# ML estimates for materials that may not exist (not first-principles results)

| Formula | Space group | Case | Functional | Remark | Result |
|---|---|---|---|---|---|
| Ca$_3$Ga$_2$Zn | Cmmm, No. 65 | - | ML-DFT-r2SCAN | - | product of bulk resistivity and mean free path (ρ$_{0λ}$) along the optimal axis 11 ×10⁻¹⁶ Ω m² |
| Be2MgSnS4 | I-42m | Sb on Sn's site, in the growth that favours it most | ML-r2SCAN with HSE06 band edges | further charges may be stable | energy of formation for net charge +1 with the electron chemical potential at the VBM -0.3 eV |
| AsBi$_2$Po$_3$Sc$_6$ | C2/m, No. 12 | - | ML-DFT-r2SCAN | - | ρλ along the worst axis 46 ×10⁻¹⁶ Ω m² |
| NiSc$_5$Y$_2$ | Pbam, No. 55 | - | ML-DFT-r2SCAN | - | largest local spin moment inside an integration sphere 0.3 μ_B |